Estimated by a model fitted to DFT

Formula & Theory & Work of interfacial separation [J/m2] \\
\hline
Cs₂HgO₂(110) [I4/mmm]/PbI₂(0001) [P6₃mc] & ML-predicted r2SCAN+rVV10 & 0.22 \\